| Crystal | Method | n-type SBH [eV] |
|---|---|---|
| Pd(111) bonded to wurtzite-structured BeO(11−20) | ML-r2SCAN+rVV10 with HSE06 band edges | 5.73 |
| K(110) bonded to Ti-terminated orthorhombic perovskite-structured CaTiO3(010) | ML-r2SCAN+rVV10 with HSE06 band edges | -0.10 |
| Mo(110) on In2O3(0001) (corundum structure) | ML-r2SCAN+rVV10 with HSE06 band edges | -0.71 |
| Ga(010) on MgF2(101) (rutile structure) | ML-r2SCAN+rVV10 with HSE06 band edges | 3.36 |
| CoAl(110) on TiO2(110) (rutile structure) | ML-r2SCAN+rVV10 with HSE06 band edges | 0.36 |
| Ru(0001) on CaWO4(112) (scheelite structure) | ML-r2SCAN+rVV10 with HSE06 band edges | 1.45 |
| TiN(001) bonded to rock salt-structured CaO(001) | ML-r2SCAN+rVV10 with HSE06 band edges | 1.88 |
| Cd(0001) bonded to GeO2(110) (rutile type) | ML-r2SCAN+rVV10 with HSE06 band edges | 0.22 |
| Rh(111) bonded to monazite-structured LaPO4(001) | ML-r2SCAN+rVV10 with HSE06 band edges | 3.67 |
| Sb(0001) bonded to Ca-terminated orthorhombic perovskite-structured CaTiO3(010) | ML-r2SCAN+rVV10 with HSE06 band edges | 2.35 |
| W(110) on Pb-ended PbTiO3(100) (tetragonal perovskite structure) | ML-r2SCAN+rVV10 with HSE06 band edges | 0.67 |
| Au(001) bonded to rhombohedral oxyfluoride-structured YOF(0001) | ML-r2SCAN+rVV10 with HSE06 band edges | 3.90 |
| Cu3Au(111) on KTaO3(110) (cubic perovskite structure) | ML-r2SCAN+rVV10 with HSE06 band edges | -0.29 |
| Ni(001) bonded to rock salt-structured SrO(110) | ML-r2SCAN+rVV10 with HSE06 band edges | 1.73 |
| Tl(0001) bonded to rutile-structured MgF2(100) | ML-r2SCAN+rVV10 with HSE06 band edges | 1.61 |
| Ni(001) bonded to fluorite-structured PbF2(111) | ML-r2SCAN+rVV10 with HSE06 band edges | 2.37 |
| Co(0001) bonded to Si3N4(0001) (β-silicon nitride type) | ML-r2SCAN+rVV10 with HSE06 band edges | 3.81 |
| Ir(111) bonded to X1 oxyorthosilicate-structured La2SiO5(100) | ML-r2SCAN+rVV10 with HSE06 band edges | 3.47 |
| Sb(0001) bonded to molybdite-structured MoO3(100) | ML-r2SCAN+rVV10 with HSE06 band edges | 0.42 |
| Ni(001) bonded to orthorhombic perovskite-structured LaGaO3(100) | ML-r2SCAN+rVV10 with HSE06 band edges | 2.03 |
| Ir(001) bonded to rhombohedral trifluoride-structured AlF3(10−10) | ML-r2SCAN+rVV10 with HSE06 band edges | 3.37 |
| Sb(0001) on ZrO2(001) (tetragonal zirconia structure) | ML-r2SCAN+rVV10 with HSE06 band edges | 1.40 |
| Sb(0001) on YF3(010) (β-YF3 structure) | ML-r2SCAN+rVV10 with HSE06 band edges | 3.97 |
| Cd(0001) bonded to calcite-structured MgCO3(10−14) | ML-r2SCAN+rVV10 with HSE06 band edges | 2.33 |
| Ni(001) bonded to BaO-terminated cubic perovskite-structured BaZrO3(001) | ML-r2SCAN+rVV10 with HSE06 band edges | 1.62 |
| In(101) bonded to β-NaFeO2-structured LiGaO2(100) | ML-r2SCAN+rVV10 with HSE06 band edges | 1.55 |
| Pb(001) bonded to Si3N4(0001) (α-silicon nitride type) | ML-r2SCAN+rVV10 with HSE06 band edges | 3.96 |
| Co(0001) bonded to scheelite-structured HfGeO4(112) | ML-r2SCAN+rVV10 with HSE06 band edges | 2.81 |
| Ru(0001) on Li2SiO3(100) (lithium metasilicate structure) | ML-r2SCAN+rVV10 with HSE06 band edges | 3.27 |
| Pd(111) on BaSO4(001) (baryte structure) | ML-r2SCAN+rVV10 with HSE06 band edges | 4.71 |
| Na(110) bonded to spinel-structured MgGa2O4(001) | ML-r2SCAN+rVV10 with HSE06 band edges | 0.37 |
| Ru(0001) bonded to delafossite-structured CuAlO2(01−12) | ML-r2SCAN+rVV10 with HSE06 band edges | 1.85 |